Estimates, from a fitted model

compound | ML-estimated highest phonon frequency ω_max [THz]
SmV0.25As0.75O4 = 27.1
Se2Cl = 9.42
Sc2CBr2 = 17.7
Mg2As1.85P0.15O7 = 32.1
MnCrTeO7 = 26.0
Rb3Pd5OF17 = 18.5
MgH3C3BrO8 = 90.7
SiSb2 = 9.70